Sc (0001)/single-layer MoSSe (Se side down) junction | ML-r2SCAN+rVV10 | work of separation without relaxation: 1.97 J/m^2
Pb (100)/single-layer HfS₂ junction | ML-r2SCAN+rVV10 | work of separation without relaxation: 0.41 J/m^2
Pd (110)/single-layer BiOBr junction | ML-r2SCAN+rVV10 | work of separation without relaxation: 0.84 J/m^2
IrTe₂/single-layer WSe₂ junction | ML-r2SCAN+rVV10 | work of separation without relaxation: 0.32 J/m^2
Zn (0001)/single-layer ZrNCl junction | ML-r2SCAN+rVV10 | work of separation without relaxation: 0.31 J/m^2
monolayer PtSe2 on Pd(111) | ML-r2SCAN+rVV10 | work of separation without relaxation: 1.69 J/m^2
monolayer MoSi2N4 on As(01-12) | ML-r2SCAN+rVV10 | work of separation without relaxation: 0.32 J/m^2
Tl (0001)/single-layer WSSe (S side down) junction | ML-r2SCAN+rVV10 | work of separation without relaxation: 0.45 J/m^2
Ta (110)/single-layer ZrNCl junction | ML-r2SCAN+rVV10 | work of separation without relaxation: 0.57 J/m^2
Ag (111)/single-layer GeS junction | ML-r2SCAN+rVV10 | work of separation without relaxation: 0.81 J/m^2
AuIn₂ (111)/single-layer MoS₂ junction | ML-r2SCAN+rVV10 | work of separation without relaxation: 0.47 J/m^2
NiSi₂ (111)/single-layer WSSe (S side down) junction | ML-r2SCAN+rVV10 | work of separation without relaxation: 0.35 J/m^2
Cu (111)/single-layer WS₂ junction | ML-r2SCAN+rVV10 | work of separation without relaxation: 0.83 J/m^2
monolayer SnO on Ir(100) | ML-r2SCAN+rVV10 | work of separation without relaxation: 2.82 J/m^2
As (011̄2)/single-layer InSe junction | ML-r2SCAN+rVV10 | work of separation without relaxation: 0.28 J/m^2
Pd (100)/single-layer α-In₂Se₃ (octahedral In down) junction | ML-r2SCAN+rVV10 | work of separation without relaxation: 2.12 J/m^2
monolayer BiOCl on CuZn(110) | ML-r2SCAN+rVV10 | work of separation without relaxation: 0.29 J/m^2
Pd (111)/single-layer InSe junction | ML-r2SCAN+rVV10 | work of separation without relaxation: 1.16 J/m^2
monolayer SnS on NiSi2(110) | ML-r2SCAN+rVV10 | work of separation without relaxation: 0.62 J/m^2
Y (0001)/single-layer WSSe (Se side down) junction | ML-r2SCAN+rVV10 | work of separation without relaxation: 1.45 J/m^2
Ru (101̄1)/single-layer PdSe₂ junction | ML-r2SCAN+rVV10 | work of separation without relaxation: 4.43 J/m^2
Al (111)/single-layer WSSe (Se side down) junction | ML-r2SCAN+rVV10 | work of separation without relaxation: 0.38 J/m^2
Rh (110)/single-layer Sb₂Te₃ junction | ML-r2SCAN+rVV10 | work of separation without relaxation: 3.36 J/m^2
monolayer MoSSe (Se side down) on Rh(110) | ML-r2SCAN+rVV10 | work of separation without relaxation: 1.57 J/m^2